Surrogate-model predictions

Within ML-estimated r2SCAN+rVV10, tetragonal YSi2(001) deposited on orthorhombic CrB4(101) is found to have a W_sep of 2.34 J/m².